A fitted model's guesses (not calculations).

Y2GeO5 in C2/c | ML-r²SCAN | average linear thermal expansivity at T = 300 K: 5.7 ×10⁻⁶ K⁻¹
YTi2Pt2 in I4/mmm, (001) surface | ML-RPBE | ΔE_CO* (RPBE): -1.42 eV
BaLu2B3SbPdO11 in Pmma | ML-r²SCAN | static dielectric constant κ: 13.0
amorphous Ga0.1Ge0.05Te0.66Se0.19 | ML-r2SCAN+D3 (remark: a learned potential made the glass) | formation energy E_f: -0.05 eV atom⁻¹
InGaAs (25% In)/In0.3125Al0.6875As0.8125P0.1875 heterostructure, coherently strained to (001)-oriented InP | ML-HSE06+SOC (remark: this method failed a lab check) | conduction band offset ΔE_c (positive if lower in In0.25Ga0.75As): 0.73 eV
SrClBr2 in C2/m | ML-r2SCAN+rVV10 | hole effective mass m_p*: 3.00 mₑ
amorphous Ga0.07Ge0.4Se0.16S0.37 | ML-HSE06 (remark: a learned potential made the glass) | predicted E_gap (excl. tail states): 2.16 eV
cubic GaAs (110)/cubic Cs2TeCl6 (100) heterojunction | ML-r2SCAN+rVV10 with HSE06 band edges | valence band offset ΔE_v (positive if lower in Cs2TeCl6): 1.73 eV